Ce2 K2 S1 Se7 Sn2 (100) surface [P4/nbm, no. 125] by ML-r2SCAN → surface formation energy 0.28 J/m²